A fitted model's guesses (not first-principles results):

compound & symmetry & system & method & remark & formation energy with Fermi level at valence band top (charge -1) [eV] \\
\hline
cubic F10KY3 & - & Zr_Y, in the growth limit that most favours this defect & ML-r2SCAN with HSE06 band edges & further charges may be stable & 9.04 \\
Ag2MgS4Sn & Pmn21, No. 31 & v_Ag, in the growth limit that most favours this defect & ML-r2SCAN with HSE06 band edges & further charges may be stable & 1.42 \\
Ba2SrSeO6 & Fm-3m & N on O's site, in the growth that favours it most & ML-r2SCAN with HSE06 band edges & further charges may be stable & 6.18 \\
ordered AgAlSe0.5S1.5 & C2, No. 5 & v_S, in the growth limit that most favours this defect & ML-r2SCAN with HSE06 band edges & further charges may be stable & 4.47 \\
titanium disulphide & R-3m, No. 166 & Nb_Ti, in the growth limit that most favours this defect & ML-r2SCAN+rVV10 with HSE06 band edges & further charges may be stable & 1.44 \\
MgZn4O5 & P3m1 & N on O's site, in the growth that favours it most & ML-r2SCAN with HSE06 band edges & further charges may be stable & 3.94 \\
cadmium monosulfide & P63mc, No. 186 & Al_S, in the growth limit that most favours this defect & ML-r2SCAN+rVV10 with HSE06 band edges & further charges may be stable & 5.73 \\
tellurium(IV) oxide & P41212, No. 92 & H_i, in the growth limit that most favours this defect & ML-r2SCAN with HSE06 band edges & further charges may be stable & 4.52 \\
F18O8Pb7V4 & P21/c, No. 14 & Va_O, in the growth limit that most favours this defect & ML-r2SCAN with HSE06 band edges & further charges may be stable & 5.38 \\
tilasite (AsCaFMgO4) & - & C_As, in the growth limit that most favours this defect & ML-r2SCAN with HSE06 band edges & further charges may be stable & 4.68 \\
YPdSb & F-43m & O on Sb's site, in the growth that favours it most & ML-r2SCAN with HSE06 band edges & further charges may be stable & 4.33 \\
ordered GeSe0.2S0.8 & P21/c, No. 14 & S_Ge, in the growth limit that most favours this defect & ML-r2SCAN+rVV10 with HSE06 band edges & further charges may be stable & 2.72 \\
ordered AgGaSe1.5S0.5 & C2, No. 5 & Si_Ga, in the growth limit that most favours this defect & ML-r2SCAN with HSE06 band edges & further charges may be stable & 3.55 \\
Ag2CdGeSe3Te & Cm, No. 8 & Li_Cd, in the growth limit that most favours this defect & ML-r2SCAN+rVV10 with HSE06 band edges & further charges may be stable & 0.61 \\
MgO3Sn2 & Pnma, No. 62 & P_Sn, in the growth limit that most favours this defect & ML-r2SCAN with HSE06 band edges & further charges may be stable & 3.43 \\
Cu2CdSnSe2S2 & Fmm2 & interstitial H, in the growth that favours it most & ML-r2SCAN with HSE06 band edges & further charges may be stable & 2.89 \\